Machine-learning estimates, not calculations

ML-HSE predicts that a Lu_Hf-Sn_Hf pair in monoclinic HfO2 (P21/c, no. 14) (remark: shallow levels aren't counted) has a (−/0) CTL above the VBM of 0.58 eV. ML-estimated HSE gives a Na_In-Y_In pair in cubic In2O3 (remark: shallow levels aren't counted) a (0/+) CTL above the VBM of 0.38 eV. ML-predicted HSE predicts that P on C's site next to interstitial N in C (Fd-3m) (remark: shallow levels aren't counted) has a (+/2+) CTL above the VBM of 0.3 eV. surrogate HSE gives an Ag_Ga-Ca_Ga pair in beta-Ga2O3 (C2/m, no. 12) (remark: shallow levels aren't counted) a (2−/−) CTL above the VBM of 1.98 eV. ML-HSE gives Ag on Si's site next to B on Si's site in zinc-blende SiGe (F-43m) (an ordered alloy) (remark: shallow levels aren't counted) a (−/0) CTL above the VBM of 0.23 eV. ML-HSE gives a Lu_Zn-Ti_Zn pair in zinc blende ZnTe (remark: shallow levels aren't counted) a (2+/3+) CTL above the VBM of 0.11 eV. estimated HSE gives C on O's site next to Ca on Sc's site in cubic Sc2O3 (Ia-3) (remark: shallow levels aren't counted) a (−/0) CTL above the VBM of 3.49 eV. surrogate HSE predicts that a Be_Ge-P_Ge pair in alpha-quartz GeO2 (remark: shallow levels aren't counted) has a (−/0) CTL above the VBM of 2.25 eV. estimated HSE predicts that an As_Si-Mg_Si pair in 4H-SiC (P63mc, no. 186) (remark: shallow levels aren't counted) has a (0/+) CTL above the VBM of 0.31 eV. estimated HSE predicts that a pair made of the Co interstitial and the vanadium interstitial in w-AlN (remark: shallow levels aren't counted) has a (+/2+) CTL above the VBM of 3.52 eV. ML-HSE gives a Cr_i-Cu_i pair in rutile SnO2 (P42/mnm, no. 136) (remark: shallow levels aren't counted) a (0/+) CTL above the VBM of 2.82 eV. ML-estimated HSE gives a Cl_O-Sn_Al pair in corundum (Al2O3) (remark: shallow levels aren't counted) a (2−/0) CTL above the VBM of 7.75 eV. ML-predicted HSE gives a N_Te-Fe_i pair in zinc blende CdTe (remark: shallow levels aren't counted) a (−/0) CTL above the VBM of 1.32 eV. ML-predicted HSE predicts that a N_As-S_As pair in zinc blende BAs (remark: shallow levels aren't counted) has a (0/+) CTL above the VBM of 1.05 eV. ML-predicted HSE predicts that a Va_O-Fe_i pair in ordered Hf0.5Zr0.5O2 (Pc, no. 7) (ordered alloy structure) (remark: shallow levels aren't counted) has a (3+/4+) CTL above the VBM of 2.24 eV. estimated HSE gives a Mo_S-Y_Mo pair in 2H-MoS2 (remark: shallow levels aren't counted) a (2−/−) CTL above the VBM of 1.22 eV. surrogate HSE gives an I_O-Ti_Zn pair in wurtzite ZnO (P63mc, no. 186) (remark: shallow levels aren't counted) a (+/2+) CTL above the VBM of 2.35 eV. ML-HSE gives a K_Al-Sc_Al pair in zinc blende AlAs (remark: shallow levels aren't counted) a (0/2+) CTL above the VBM of 0.17 eV. ML-HSE gives La on In's site next to Ta on In's site in zinc-blende InP (F-43m) (remark: shallow levels aren't counted) a (+/2+) CTL above the VBM of 0.98 eV. ML-estimated HSE predicts that As on Zn's site next to C on Zn's site in zinc-blende ZnSe (F-43m) (remark: shallow levels aren't counted) has a (+/3+) CTL above the VBM of 0.85 eV. estimated HSE predicts that As on Ti's site next to Lu on Ti's site in anatase TiO2 (I41/amd) (remark: shallow levels aren't counted) has a (0/+) CTL above the VBM of 0.91 eV. surrogate HSE predicts that a Co_i-Cr_i pair in diamond cubic Si (remark: shallow levels aren't counted) has a (+/2+) CTL above the VBM of 0.43 eV. ML-estimated HSE gives Ga on Mg's site next to Sr on Mg's site in MgO (Fm-3m) (remark: shallow levels aren't counted) a (−/+) CTL above the VBM of 5.63 eV. ML-HSE gives a F_O-Mg_Si pair in sinoite (Si2N2O) (remark: shallow levels aren't counted) a (−/0) CTL above the VBM of 1.24 eV.